Estimated by a model fitted to DFT

ML-estimated hybrid DFT (HSE06) gives a missing C atom adjacent to interstitial Mn (v(C)–Mn(i)) in 4H-SiC an association energy for (v(C)–Mn(i))[3+] from v(C)[2+] + Mn(i)[1+] (energy cost of separating the pair) of 1.02 eV. ML-estimated hybrid DFT (HSE06) gives Ca on Al's site next to Fe on Al's site in α-Al2O3 in R-3c an association energy for (Ca(Al)–Fe(Al))[1−] from Ca(Al)[1−] + Fe(Al)[0] (energy cost of separating the pair) of 0.24 eV. ML-estimated hybrid DFT (HSE06) gives interstitial H next to interstitial N in wurtzite AlN in P63mc an association energy for neutral pair from neutral constituents (energy cost of separating the pair) of 3.86 eV. ML-predicted hybrid DFT (HSE06) predicts that an As dopant on an O site adjacent to a missing Zr atom (AsO–VZr) in baddeleyite (ZrO2) has an association energy for EF at midgap (energy cost of separating the pair) of 4.49 eV. ML-estimated hybrid DFT (HSE06) gives N on O's site next to S on O's site in hexagonal La2O3 in P-3m1 an association energy for (N(O)–S(O))[7+] from N(O)[3+] + S(O)[4+] (energy cost of separating the pair) of 0.77 eV. estimated hybrid DFT (HSE06) predicts that a Ta dopant on a Si site adjacent to a Ti dopant on a Si site (TaSi–TiSi) in orthorhombic Si2N2O in Cmc21 has an association energy for (Ta(Si)–Ti(Si))[3−] from Ta(Si)[1−] + Ti(Si)[2−] (energy cost of separating the pair) of -0.3 eV. ML-estimated hybrid DFT (HSE06) gives a Nb dopant on a Ga site adjacent to an Y dopant on a Ga site (NbGa–YGa) in wurtzite GaN an association energy for (Nb(Ga)–Y(Ga))[2+] from Nb(Ga)[2+] + Y(Ga)[0] (energy cost of separating the pair) of 0.23 eV. ML-estimated hybrid DFT (HSE06) predicts that interstitial Cr adjacent to interstitial Na (Cr(i)–Na(i)) in Si-I has an association energy for (Cr(i)–Na(i))[2+] from Cr(i)[1+] + Na(i)[1+] (energy cost of separating the pair) of -0.18 eV. ML-predicted hybrid DFT (HSE06) gives a C dopant on a Si site adjacent to an In dopant on a Si site (CSi–InSi) in beta-Si3N4 an association energy for EF at the VBM (energy cost of separating the pair) of 1.01 eV. surrogate hybrid DFT (HSE06) gives an As dopant on an O site adjacent to a Zr dopant on a Hf site (AsO–ZrHf) in baddeleyite-type HfO2 an association energy for neutral pair from neutral constituents (energy cost of separating the pair) of 0.08 eV. ML-hybrid DFT (HSE06) predicts that a Fe dopant on a B site adjacent to a missing N atom (FeB–VN) in hexagonal BN has an association energy for (Fe(B)–v(N))[2−] from Fe(B)[1−] + v(N)[1−] (energy cost of separating the pair) of 3.01 eV. surrogate hybrid DFT (HSE06) gives Sc on Ge's site next to interstitial F in zinc-blende SiGe in F-43m (an ordered alloy) an association energy for EF at midgap (energy cost of separating the pair) of 0.68 eV. ML-predicted hybrid DFT (HSE06) predicts that a C dopant on a S site adjacent to an Y dopant on a Zn site (CS–YZn) in zinc-blende ZnS has an association energy for neutral pair from neutral constituents (energy cost of separating the pair) of 3.22 eV. estimated hybrid DFT (HSE06) predicts that B on Mo's site next to Li on Mo's site in 2H-MoS2 in P63/mmc has an association energy for neutral pair from neutral constituents (energy cost of separating the pair) of 1.49 eV. ML-estimated hybrid DFT (HSE06) gives As on C's site next to Lu on C's site in C in Fd-3m an association energy for EF at the VBM (energy cost of separating the pair) of 0.27 eV. ML-estimated hybrid DFT (HSE06) gives a Ca dopant on a Ge site adjacent to a Se dopant on an O site (CaGe–SeO) in α-quartz GeO2 in P3121 an association energy for (Ca(Ge)–Se(O))[1−] from Ca(Ge)[1−] + Se(O)[0] (energy cost of separating the pair) of 1.7 eV. surrogate hybrid DFT (HSE06) gives a C dopant on an In site adjacent to a F dopant on a P site (CIn–FP) in zinc-blende InP an association energy for EF at the VBM (energy cost of separating the pair) of 0.79 eV. ML-predicted hybrid DFT (HSE06) gives a Ba dopant on a Sn site adjacent to a missing O atom (BaSn–VO) in rutile SnO2 in P42/mnm an association energy for EF at midgap (energy cost of separating the pair) of 2.8 eV. ML-hybrid DFT (HSE06) predicts that a Mg dopant on an In site adjacent to a Si dopant on a Zn site (MgIn–SiZn) in monoclinic InGaZnO4 in P2/m (an ordered alloy) has an association energy for (Mg(In)–Si(Zn))[1+] from Mg(In)[1−] + Si(Zn)[2+] (energy cost of separating the pair) of 0.65 eV. surrogate hybrid DFT (HSE06) gives a Ba dopant on a Ga site adjacent to an O interstitial (Ba(Ga)–O(i)) in beta-Ga2O3 an association energy for (Ba(Ga)–O(i))[1−] from Ba(Ga)[1−] + O(i)[0] (energy cost of separating the pair) of 0.6 eV. ML-hybrid DFT (HSE06) gives Zr on Y's site next to interstitial Li in cubic Y2O3 in Ia-3 an association energy for (Zr(Y)–Li(i))[0] from Zr(Y)[1−] + Li(i)[1+] (energy cost of separating the pair) of 0.65 eV. estimated hybrid DFT (HSE06) gives Te at a substitutional site adjacent to Zn at a substitutional site (TeGe–ZnGe) in alpha-Ge an association energy for neutral pair from neutral constituents (energy cost of separating the pair) of 2.95 eV. estimated hybrid DFT (HSE06) predicts that a Hf dopant on a Be site adjacent to a Re dopant on a Be site (HfBe–ReBe) in wurtzite BeO has an association energy for (Hf(Be)–Re(Be))[4−] from Hf(Be)[2−] + Re(Be)[2−] (energy cost of separating the pair) of 1.04 eV. ML-predicted hybrid DFT (HSE06) gives a Cl dopant on an O site adjacent to a Cl dopant on an O site (ClO–ClO) in cubic Cu2O in Pn-3m an association energy for (Cl(O)–Cl(O))[0] from Cl(O)[1−] + Cl(O)[1+] (energy cost of separating the pair) of 0.42 eV. ML-predicted hybrid DFT (HSE06) gives a Ge dopant on a Zr site adjacent to a La dopant on a Hf site (GeZr–LaHf) in monoclinic HfZrO4 in Pc (an ordered alloy) an association energy for neutral pair from neutral constituents (energy cost of separating the pair) of 0.67 eV. ML-hybrid DFT (HSE06) predicts that a Cu dopant on a Ti site adjacent to an Y dopant on a Ti site (CuTi–YTi) in anatase TiO2 in I41/amd has an association energy for (Cu(Ti)–Y(Ti))[1+] from Cu(Ti)[0] + Y(Ti)[1+] (energy cost of separating the pair) of 0.72 eV. surrogate hybrid DFT (HSE06) gives a missing O atom adjacent to interstitial Cu (v(O)–Cu(i)) in zircon-type HfSiO4 an association energy for neutral pair from neutral constituents (energy cost of separating the pair) of 2.47 eV. ML-predicted hybrid DFT (HSE06) gives a Si dopant on a Ga site adjacent to interstitial Co (Si(Ga)–Co(i)) in cubic GaAs an association energy for (Si(Ga)–Co(i))[2+] from Si(Ga)[1+] + Co(i)[1+] (energy cost of separating the pair) of -0.37 eV. ML-predicted hybrid DFT (HSE06) predicts that a Ca dopant on a La site adjacent to a Mo dopant on an Al site (CaLa–MoAl) in rhombohedral LaAlO3 in R-3c has an association energy for EF at midgap (energy cost of separating the pair) of 0.43 eV. ML-predicted hybrid DFT (HSE06) gives interstitial Cu adjacent to a Zn interstitial (Cu(i)–Zn(i)) in wurtzite ZnO in P63mc an association energy for (Cu(i)–Zn(i))[3+] from Cu(i)[1+] + Zn(i)[2+] (energy cost of separating the pair) of -0.75 eV. estimated hybrid DFT (HSE06) predicts that a Zn dopant on an In site adjacent to interstitial Cl (Zn(In)–Cl(i)) in cubic In2O3 has an association energy for (Zn(In)–Cl(i))[2+] from Zn(In)[1+] + Cl(i)[1+] (energy cost of separating the pair) of 0.3 eV. ML-predicted hybrid DFT (HSE06) predicts that a C dopant on a Si site adjacent to a Zn dopant on a Si site (CSi–ZnSi) in alpha-quartz SiO2 in P3221 has an association energy for (C(Si)–Zn(Si))[1−] from C(Si)[0] + Zn(Si)[1−] (energy cost of separating the pair) of 1.12 eV.